These calculated values have been blurred a little, so none is exact.

The approximate r2SCAN+rVV10 with HSE06 band edges data give the conduction band step from ZnPS3 to GeBi2Te4 for a bilayer with GeBi2Te4 on top of ZnPS3 as about -1.07 eV.
Density functional theory with approximate r2SCAN puts the relative energy of the most stable configuration found at 4.52 Å separation (q = -2, closest pair set to zero) for a vacancy–tellurium defect pair (Vac_Ga–Te_P) in GaP at about 1.1 eV.
The predicted (2+/+) thermodynamic transition level above the valence band edge for Al on Hf's site next to Zr on Hf's site in HfO2 (Pca21) (remark: the host may rearrange around Al_Hf–Zr_Hf(+2)), using approximate r2SCAN, is -0.20 eV.
We report the approximate HSE06 (3+/2+) thermodynamic transition level above the valence band edge for a fluorine–carbon defect pair (F_i–C_O) in monoclinic ZrO2 (remark: C_O–F_i(+3) can rearrange into a lower defect; C_O–F_i(+2) can rearrange into a lower defect; C_O–F_i can rearrange into a lower defect) as about 2.62 eV.
The grain boundary segregation free energy obtained with approximate r2SCAN for a solid solution of beryllium in tungsten at a temperature of 800 K is -2.29 eV.
Question: For a vacancy–fluorine defect pair (Vac_C–F_C) in 4H-SiC, what is the association energy (positive means attraction) for neutral defects in approximate HSE06? Answer: about 2.48 eV.
The upper-bound migration barrier for 3D percolation that approximate r2SCAN assigns to diffusion of the Sr_Hf-Vac_Hf complex in monoclinic HfO2 (-6 charge state) (remark: The guest and the vacancy have formal charges of one sign, so they may repel, and be kept together only by the definition) is 4.22 eV.
For a system consisting of Fm-3m HfB12(100) on P4/nmm CuMnAs(001), the approximate r2SCAN+rVV10 work of separation per unit area is 3.54 J m⁻².
Note that the approximate r2SCAN ΔE_seg (deepest site) for a solid solution of bromine in tungsten at a temperature of 900 K is -3.16 eV.
The energy change on segregation from the bulk for the P dopant occupying the Ge position surrounded by 1 Ti and 3 Si within amorphous Ti0.50(Si,Ge)0.50 in contact with Si0.5Ge0.5 (site 3 of sample 7), according to approximate HSE06+SOC, is -1.35 eV.
Approximate r2SCAN puts the (0/-) thermodynamic transition level above the valence band edge for a tungsten vacancy defect (Vac_W) in 2H-WSe2 (P63/mmc) at -0.3 eV.
